Approximate values from a learned model for materials that may not exist (not first-principles results):

| Formula | Symmetry | Functional | Result |
|---|---|---|---|
| LaTa2O5N | #7 | ML-DFT (r2SCAN) | gap slope with pressure 3 meV/GPa |
| Sc2ZnCu4Al | I4mm | ML-DFT (r2SCAN) | universal anisotropy index 1.06 |